Surrogate-model predictions

## silicon, Be on the Si sublattice in the first coordination shell of the In-on-Si substitution
ML-HSE06 results
binding energy in the neutral charge state: 1.01 eV

## SiC in F-43m, In interstitial in charge state +3, 3C
estimated r2SCAN results
activation energy for migration: 3.28 eV

## baddeleyite-type HfO2, Lu_Hf-Co_i complex
ML-estimated HSE06 results
defect-pair binding energy for Lu_Hf(-1) + Co_i(+3) → Lu_Hf–Co_i(+2): 0.94 eV

## α-Al2O3 in R-3c, O atom at an interstitial site beside Li replacing an Al atom
ML-predicted HSE06 results
remark: shallow levels aren't counted
E(+2/+1) − E_VBM: 0.44 eV

## monoclinic ZrO2, Mo-on-Zr substitution and a single Cl atom replacing O on neighbouring sites
ML-predicted HSE06 results
energy lowering upon pairing, Cl_O(+1) + Mo_Zr(+1) → Cl_O–Mo_Zr(+2): -0.04 eV

## TiO2 in P42/mnm, migration of interstitial Au, rutile, charge -1
ML-r2SCAN results
activation energy for migration: 1.18 eV

## alpha-quartz SiO2 in P3221, single F interstitial with the K interstitial as its nearest neighbour
ML-predicted HSE06 results
binding energy of the pair in charge state -2: -0.13 eV

## cubic In2O3, Ca atom occupying an In site next to Ni at an In site
surrogate HSE06 results
binding energy of the neutral pair: 0.93 eV

## Hf0.5Zr0.5O2 in hafnia's polar orthorhombic form, with Hf and Zr in alternate (001) planes, B on Hf's site next to Na on Zr's site
ML-predicted HSE06 results
complex binding energy, B_Hf(0) + Na_Zr(-1) → B_Hf–Na_Zr(-1): 1.49 eV

## C in Fd-3m, +2 state of Ru on C moving with a neighbouring V_C, diamond-cubic
ML-estimated r2SCAN results
migration barrier: 7.64 eV